Estimates for ideal, clean interfaces

Calculations on cubic YB6(111) on top of palmierite-type Ba3V2O8(0001) with ML-predicted r2SCAN+rVV10 (remark: this method failed a lab check: work of separation) yield a work of interfacial separation of 0.9 J/m2.

Calculations on hexagonal WC(10-10) on top of tetragonal Pd4Se(110) with ML-predicted r2SCAN+rVV10 yield a work of interfacial separation of 3.5 J/m2.

Calculations on bcc Li(110) on top of rhombohedral KLaS2(0001) with ML-predicted r2SCAN+rVV10 (remark: this method failed a lab check: work of separation) yield a work of interfacial separation of 0.5 J/m2.

Calculations on Pb(001) on a CaTiO3(001) substrate with ML-predicted r2SCAN+rVV10 (remark: this method failed a lab check: a work of adhesion's change between two substrates) yield a work of separation (WoS) of 0.4 J/m2.

Calculations on cubic HfRu(100) on top of tetragonal Sr2Nb5O9(001) with ML-predicted r2SCAN+rVV10 yield a work of interfacial separation of 2.5 J/m2.

Calculations on P63/mmc Mg(0001) on Fm-3m ThGe(100) with ML-predicted r2SCAN+rVV10 yield a work of interfacial separation of 1.4 J/m2.

Calculations on tetragonal Cs2HgO2(001) on top of trigonal TiS2(0001) with ML-predicted r2SCAN+rVV10 yield a work of interfacial separation of 0.4 J/m2.

Calculations on P-3m1 ZrTe2(0001) on Fm-3m Na2O(111) with ML-predicted r2SCAN+rVV10 (remark: this method failed a lab check: work of separation) yield a work of interfacial separation of 0.4 J/m2.

With ML-predicted r2SCAN+rVV10, we obtain for CsCl-type LiTl(110) on top of fcc Al(100) a work of interfacial separation of 1.4 J/m2.

With ML-predicted r2SCAN+rVV10, we obtain for Pnma Rb2ZnCl4(001) on P63/mmc MgMoN2(10-12) a work of interfacial separation of 0.4 J/m2.

With ML-predicted r2SCAN+rVV10, we obtain for tetragonal Sn(110) on top of tetragonal Ti5Si4(100) a work of interfacial separation of 2.4 J/m2.

Calculations on Ir(001) on TiSi-ended Ti5Si3(0001) (Mn5Si3 structure) with ML-predicted r2SCAN+rVV10 (remark: this method has passed no lab check, and failed one on pairs that react) yield a work of separation (WoS) of 5.4 J/m2.

With ML-predicted r2SCAN+rVV10, we obtain for CsCl-type SmRh(110) on top of rhombohedral KDyS2(10-14) (remark: this method failed a lab check: work of separation) a work of interfacial separation of 1.2 J/m2.

Calculations on orthorhombic Cs2S3(010) on top of cubic IrP3(100) with ML-predicted r2SCAN+rVV10 yield a work of interfacial separation of 0.7 J/m2.

Calculations on loellingite FeAs2(010) on top of rock-salt MgO(100) with ML-predicted r2SCAN+rVV10 yield a work of interfacial separation of 0.5 J/m2.

Calculations on hexagonal Ti5Si3(10-11) on top of body-centered tetragonal In(101) with ML-predicted r2SCAN+rVV10 yield a work of interfacial separation of 2.3 J/m2.

Calculations on Im-3m W(100) on Fm-3m HfO2(111) with ML-predicted r2SCAN+rVV10 (remark: this method failed a lab check: work of separation) yield a work of interfacial separation of 2.5 J/m2.

Calculations on tetragonal Ti5Te4(110) on top of orthorhombic Ni2Ge(100) with ML-predicted r2SCAN+rVV10 yield a work of interfacial separation of 1.7 J/m2.

Calculations on c-BN(110) on top of cubic CdTe(110) with ML-predicted r2SCAN+rVV10 yield a work of interfacial separation of 0.3 J/m2.

Calculations on orthorhombic HfTe5(010) on top of rhombohedral RbLuS2(0001) with ML-predicted r2SCAN+rVV10 (remark: this method failed a lab check: work of separation) yield a work of interfacial separation of 0.4 J/m2.

With ML-predicted r2SCAN+rVV10, we obtain for cubic LuRh2(110) on top of cubic CdTe(110) (remark: this method failed a lab check: work of separation) a work of interfacial separation of 1.8 J/m2.

With ML-predicted r2SCAN+rVV10, we obtain for R-3c RhF3(01-12) on R-3c GaF3(01-12) a work of interfacial separation of 2.1 J/m2.

Calculations on orthorhombic Ru5Si3(010) on top of orthorhombic Bi2GeO5(110) with ML-predicted r2SCAN+rVV10 (remark: this method failed a lab check: work of separation) yield a work of interfacial separation of 2 J/m2.

Calculations on tetragonal CoSn2(100) on top of orthorhombic ScGe2(010) with ML-predicted r2SCAN+rVV10 yield a work of interfacial separation of 1.7 J/m2.